| Formula | Symmetry | Method | E_form [eV atom⁻¹] |
|---|---|---|---|
| MgY2GeN4 | R-3 | ML-r2SCAN | -1.17 |